Surrogate-model predictions

surrogate HSE06 gives Cl substituting for C directly beside a single Ni interstitial in 3C-SiC an energy released by the reaction Cl_C(+1) + Ni_i(0) + e⁻ → Cl_C–Ni_i(0) of 0.51 eV. ML-predicted HSE06 gives Fe on the Hf site paired with Se on the O site in o-HfO2 (space group Pca21) a binding energy of the +2 complex of 1.53 eV. surrogate HSE06 predicts that the O vacancy beside a Lu atom occupying a Zr site in monoclinic ZrO2 (space group P21/c) has a complex binding energy with E_F at the conduction band's bottom of -0.26 eV. estimated HSE06 predicts that a complex of a single Pt atom replacing Si and interstitial N at nearest-neighbour separation in Si-I has a neutral binding energy of 1.47 eV. ML-estimated HSE06 predicts that Nb in place of one Ga atom beside substitutional K on the Ga sublattice in wurtzite GaN has a reaction energy gain for K_Ga(-2) + Nb_Ga(+1) → K_Ga–Nb_Ga(-1) of 1.18 eV.